Crystal, Symmetry, Case, Theory, Remark, Ionization potential [eV]
CoHoGeO5, C2/c, "(001) surface, from the bulk band edges", ML-hybrid DFT (HSE06), 4f levels left out, 7.68
Ba3GaSe4Br, Pnma, "(011) surface, from the bulk band edges", ML-r²SCAN+rVV10, -, 4.72
SmTiO3Br, C2/m, "(11-2)-oriented surface, from the bulk band edges", ML-hybrid DFT (HSE06), 4f levels left out, 7.65
Cs2Be3SnO7, P-1, "(001)-oriented surface, from the bulk band edges", ML-hybrid DFT (HSE06), -, 4.95
NaPS2, R-3, "(10-11)-oriented surface, from the bulk band edges", ML-DFT (r2SCAN), -, 5.54
Bi2SnO5, Cmc21, "(110)-oriented surface, from the bulk band edges", ML-DFT (r2SCAN), -, 5.61
NH4PbBr3, Pnma, "(201)-oriented surface, from the bulk band edges", ML-r²SCAN+rVV10, -, 6.38
Co2HfSnO6, Pna21, "(310)-oriented surface, from the bulk band edges", ML-r²SCAN+U, -, 6.15
TaO(AsO4), P4/n, "(111) surface, from the bulk band edges", ML-DFT (r2SCAN), -, 9.01
Sr2SnF8, I222, "(011)-oriented surface, from the bulk band edges", ML-DFT (r2SCAN), -, 9.21
SrMgNi(PO4)2, P-1, "(01-1) surface, from the bulk band edges", ML-r²SCAN+U, -, 7.34
ordered KZn0.25Cd0.75F3, Pnma, "(001)-oriented surface, from the bulk band edges", ML-hybrid DFT (HSE06), -, 7.81
Mg2As2Se6, C2/m, "(010) surface, from the bulk band edges", ML-r²SCAN+rVV10, -, 6.05
Co2Sn3S3, R-3, "(0001)-oriented surface, from the bulk band edges", ML-hybrid DFT (HSE06), -, 4.99
CsAgPS3, C2/m, "(010)-oriented surface, from the bulk band edges", ML-hybrid DFT (HSE06), -, 5.54
AsMnVO4, Cmcm, "(114)-oriented surface, from the bulk band edges", ML-hybrid DFT (HSE06), -, 6.29